{"compound": "Au(111)/SrF2(111)", "method": "ML-r2SCAN+rVV10 with HSE06 band edges", "φBn [eV]": 4.55}
{"compound": "triclinic Ge16H13FN2O2", "space_group": "P-1, no. 2", "method": "ML-r2SCAN+rVV10", "heat of formation [eV per atom]": -0.25}
{"compound": "2L-AcAgP2Se6", "method": "ML-r2SCAN+rVV10", "remark": "this method failed a lab check", "work of separation W_sep [J/m²]": 0.264}
{"compound": "Fd-3m TiW(110) [bcc (110)] on P-1 Nb2Se9(010)", "method": "ML-r2SCAN+rVV10 with HSE06 band edges", "remark": "this method failed a lab check", "φBn [eV]": 0.68}
{"compound": "ZrGa2/CdS(0001) Schottky contact", "method": "ML-r2SCAN with HSE06 band edges", "remark": "this method failed a lab check", "φBn [eV]": -0.29}
{"compound": "columbite MgNb2O6", "system": "hydrogen interstitial defect", "method": "ML-r2SCAN with HSE06 band edges", "remark": "further charges may be stable", "transition level ε(0/−1) measured from the VBM [eV]": 4.51}
{"compound": "Rb3ZnF5", "space_group": "I4/mcm", "method": "ML-DD-r2SCANH with spin-orbit coupling", "estimated VBM–CBM gap [eV]": 10.11}
{"compound": "GaS2", "space_group": "P21", "method": "ML-r2SCAN and r2SCAN+rVV10", "static k value": 8.6}
{"compound": "monoclinic Sr2Ti3O8", "space_group": "C2/m, no. 12", "system": "fluorine dopant on an oxygen site, optimal growth conditions for forming the defect", "method": "ML-r2SCAN with HSE06 band edges", "remark": "further charges may be stable", "formation energy (EF = Eg/2) [eV]": -1.34}
{"compound": "triclinic RbH2Cl3O9", "space_group": "P1, no. 1", "system": "missing hydrogen atom", "method": "ML-r2SCAN with HSE06 band edges", "remark": "further charges may be stable", "transition level ε(0/−1) measured from the VBM [eV]": 2.48}
{"compound": "YCu2/Si(100) Schottky contact, with Ag segregated at the interface", "method": "ML-r2SCAN", "specific interfacial energy [J/m²]": -0.10}
{"compound": "niobium aluminum tantalum oxide glass (Nb0.51Al0.33Ta0.16O2.17)", "method": "ML-r2SCAN", "remark": "a learned potential made the glass", "static relative permittivity εr": 15.6}
{"compound": "glassy Fe-Hf-P-Ta (25 at.% Hf, 9 at.% P and 7 at.% Ta, balance Fe)", "method": "ML-r2SCAN", "remark": "a learned potential made the glass", "per-atom formation energy [eV per atom]": -0.13}
{"compound": "orthorhombic LaMg3Ga2", "space_group": "Cmmm, no. 65", "method": "ML-r2SCAN", "estimated VBM–CBM gap [eV]": 0.00}
{"compound": "cubic Mg16SeO15", "space_group": "I-43m, no. 217", "system": "(110) face", "method": "ML-r2SCAN", "surface energy [J/m²]": 1.48}
{"compound": "Ca3SrTi4O12", "space_group": "I4mm", "system": "O migration by the vacancy mechanism, charge: -2, path: the easiest", "method": "ML-r2SCAN on a learned potential's paths", "diffusion energy barrier [eV]": 0.54}
{"compound": "amorphous Lu0.6Ta0.4O1.9 on Ge", "method": "ML-r2SCAN with hybrid band edges", "remark": "a learned potential made the glass; this method failed a lab check", "conduction band offset (Lu0.6Ta0.4O1.9 relative to Ge) [eV]": 2.50}
{"compound": "Ga2MoO6", "space_group": "Pbcn", "method": "ML-r2SCAN+rVV10", "effective mass of a hole (m*h) [m0]": 3.16}
{"compound": "orthorhombic Mn2FeO3", "space_group": "Cmcm, no. 63", "method": "ML-r2SCAN", "shear elastic modulus [GPa]": 44.1}
{"compound": "In0.5Ga0.5As0.9375Sb0.0625/InxAl1−xAs (x = 0.8125) heterostructure, (001) orientation, at the in-plane lattice constant of InP", "method": "ML-HSE06 + SOC", "remark": "this method failed a lab check", "valence band offset (In0.5Ga0.5As0.9375Sb0.0625 relative to In0.8125Al0.1875As) [eV]": 0.10}
{"compound": "ZrxSi1−xO2 (x = 0.6)/GaAs interface", "method": "ML-r2SCAN with hybrid band edges", "remark": "a learned potential made the glass; this method failed a lab check", "conduction band offset (Zr0.6Si0.4O2 relative to GaAs) [eV]": 2.20}
{"compound": "CdBr2", "space_group": "R-3m", "method": "ML-r2SCAN+rVV10", "effective mass of a hole (m*h) [m0]": 1.81}
{"compound": "monoclinic Ba4Bi2O", "space_group": "P2_1/m, no. 11", "method": "ML-HSE06", "estimated VBM–CBM gap [eV]": 0.85}
{"compound": "monoclinic Ba5RhI5", "space_group": "C2/m, no. 12", "system": "(001) face", "method": "ML-r2SCAN", "surface energy [J/m²]": 0.14}